Estimates from a network trained on simulations for possibly hypothetical materials (not first-principles results):

| compound | method | remark | formation energy per atom [eV/atom] |
|---|---|---|---|
| amorphous Zn83Y17 oxynitride with 63% N | ML-r²SCAN+rVV10 | a learned potential made the glass | -1.04 |
| amorphous Si75Sr22Mg3 oxide | ML-r²SCAN+rVV10 | a learned potential made the glass | -3.07 |
| a-Te64Zn36 | ML-r²SCAN+rVV10 | a learned potential made the glass | -0.26 |
| amorphous Fe58Ni28Si14 alloy | ML-r2SCAN | a learned potential made the glass | -0.07 |
| a-Sb57Se21Te22 | ML-r²SCAN+rVV10 | a learned potential made the glass | -0.01 |
| a-S23Sb48Se29 | ML-r²SCAN+rVV10 | a learned potential made the glass | -0.14 |
| a-Si0.91Ba0.09O1.91 | ML-r²SCAN+rVV10 | a learned potential made the glass | -3.01 |
| amorphous Co84Al8Zr8 | ML-r2SCAN | a learned potential made the glass | -0.01 |